formula & space group & system & method & remark & result \\
\hline
AlCd₂InSe₅ & Cmc2₁ & for T = 300 K & ML-r²SCAN+rVV10 & - & κ_L (isotopically pure) 1.3 W/m-K \\
tetragonal MgF₂(100)/cubic CeO₂(111) heterojunction & - & - & ML-r²SCAN+rVV10 with HSE06 band edges & - & valence band offset ΔE_v (positive if lower in CeO₂) -3.1 eV \\
BiLiMgO₂S₂ (001) surface & Pnma & from the bulk band edges & ML-DFT-r2SCAN & - & ionization potential 5.4 eV \\
Ni(111)–ML MoSSe (Se side down) interface & - & - & ML-r²SCAN+rVV10 & - & unrelaxed work of adhesion 1.2 J m⁻² \\
Tl(0001) on Nb-ended NbB2(0001) (aluminium diboride structure) & - & - & ML-r²SCAN+rVV10 & this method failed a lab check & work of separation 2.4 J m⁻² \\
C₃CrScSrU (101̄7) surface & R3̄m & - & ML-r²SCAN+rVV10 & - & work function Φ 2.7 eV \\
amorphous lanthanum strontium oxide (La₀.₇₉Sr₀.₂₁O₁.₃₉₅) & - & - & ML-r²SCAN+rVV10 & a learned potential made the glass & Young modulus 67 GPa \\
HfSiS–ML WSSe (Se side down) interface & - & - & ML-r²SCAN+rVV10 with HSE06 band edges & this method failed a lab check & n-type barrier height 1.5 eV \\